# Machine-learning estimates for possibly hypothetical materials

Calculations on the interface of AlSb0.875As0.125 with Al0.4375In0.5625As, pseudomorphic on InP(001) with ML-HSE06+SOC (remark: this method failed a lab check) yield a CBO (second layer − the first layer) of -0.49 eV.
Calculations on the Ta2PtSe6 bilayer with ML-r²SCAN+rVV10 (remark: this method failed a lab check) yield a separation energy per unit area of 0.343 J/m².